Surrogate-model predictions for known or invented materials (not calculations)

When a-Zn0.49Ge0.3Hf0.21Ox is calculated with ML-r2SCAN+rVV10 (remark: a learned potential made the glass), the formation energy per atom is -2.17 eV atom⁻¹.

We ran ML-r2SCAN with HSE06 band edges on interstitial N in In3AlN4 (P-43m) (in the growth that favours it most) (remark: further charges may be stable) and found that its energy of defect formation with the Fermi level at the gap centre is 2.86 eV.

We ran ML-r2SCAN with HSE06 band edges on interstitial Ru in Zn16Si18RuN36 (R3) (in the growth that favours it most) (remark: further charges may be stable) and found that its energy of defect formation with the Fermi level at the gap centre is 6.11 eV.

We ran an ML model of a dielectric-dependent hybrid+SOC on the junction between SrSnO3 and BiSc0.25In0.75O3 grown on CaHfO3(001) (remark: this method failed a lab check) and found that its barrier height for holes going from the first layer to the second layer is -1.59 eV.

We ran ML-r2SCAN meta-GGA on orthorhombic NdPaO4 (C222, No. 21) and found that its hole effective mass is 1.63 m₀.

When a-Hf0.62Al0.22Si0.16Ox is calculated with ML-r2SCAN+rVV10 (remark: a learned potential made the glass), the formation energy per atom is -3.49 eV atom⁻¹.

We ran ML-r2SCAN+U on MgCr2O4 (Fd-3m) (remark: without LO-TO splitting) and found that its highest phonon wavenumber at q = 0 (without LO–TO splitting) is 675 cm^-1.

We ran ML-HSE06 hybrid DFT on the (11-20) trigonal SrCaMgP2 surface (P3m1, No. 156) (from the bulk band edges) and found that its valence band maximum below the vacuum level is 4.07 eV.